{"compound": "Ta2Ga2FeCo10Ir", "space_group": "C222", "method": "ML-r2SCAN meta-GGA", "lowest bulk plasmon energy [eV]": 18.3}
{"compound": "Nb3Pt3Ga2", "space_group": "Cmcm", "method": "ML-r2SCAN meta-GGA", "lowest bulk plasmon energy [eV]": 17.1}